# Properties predicted by machine learning for real and hypothetical materials (not first-principles results)

* melt-quenched amorphous Si0.8B0.2O0.26N1.1: ML-r2SCAN+rVV10 (remark: a learned potential made the glass) material density 2.8 g/cc
* CoSi12As4P4Rh [I4/mmm, #139]: ML-r²SCAN electrical resistivity at 300 K 36 μΩ·cm
* a-SiCaYON (26.1 at.% Si, 9.3 at.% Ca, 6.7 at.% Y, 30.7 at.% O and 27.2 at.% N): ML-r2SCAN+rVV10 (remark: a learned potential made the glass) E 121 GPa
* melt-quenched amorphous Se54Ge26Si20: ML-r2SCAN with HSE06's shift (remark: a learned potential made the glass; this method failed a lab check) predicted E_g (Tauc) 1.4 eV
* Pd2AgSi3Co2As6 [I-42m, #121], (110) surface plane: ML-GGA-PBEsol surface formation energy 1.0 J m⁻²
* BaGe6 in contact with ZnO(0001): ML-r2SCAN with HSE06 band edges (remark: this method failed a lab check) barrier height Φ_Bn -0.9 eV
* Ba2NF(10-14) [R-3m] on top of CdSiAs2(110) [I-42d]: ML-r2SCAN+rVV10 with HSE06 band edges valence band offset ΔE_v (positive if lower in CdSiAs2) -0.1 eV
* Os in contact with H-terminated diamond(110): ML-r²SCAN interface energy per unit area 2.6 J m⁻²